| Compound | Symmetry | Theory | Longitudinal sound velocity v_L [km s⁻¹] |
|---|---|---|---|
| La8Rh3Cu2 | C2/m | ML-r2SCAN | 2.84 |
| GaNbF6 | R-3 | ML-r2SCAN | 2.12 |
| PrBaGe | I4/mmm | ML-r2SCAN | 3.37 |
| Ba4Sb2Te | Cc | ML-r²SCAN+rVV10 | 3.19 |
| C6H4F2O7Ta | Cm | ML-r²SCAN+rVV10 | 3.60 |
| LaCuIn5 | P4/mmm | ML-r2SCAN | 3.46 |
| Sr3La6Te4S8 | Pnma | ML-r²SCAN+rVV10 | 4.37 |
| SrZnCo(NO4)2 | P-1 | ML-r²SCAN+U | 5.11 |
| Cs3SnPS7 | P-1 | ML-r²SCAN+rVV10 | 2.75 |
| Ti2GeSi | P21/m | ML-r2SCAN | 7.03 |
| Y5Mg4Nb8Co2Ni4 | R3 | ML-r2SCAN | 5.14 |
| CaMn3Si2O8 | P63/mmc | ML-r²SCAN+U | 7.26 |
| Sc6Ca2CO | Fm-3m | ML-r2SCAN | 6.55 |
| Cu3CrO2Se2 | Cmm2 | ML-r2SCAN | 4.07 |
| YRh2Sb4 | I4/mmm | ML-r2SCAN | 4.26 |
| Hf8ZrTa7V32 | F-43m | ML-r2SCAN | 4.65 |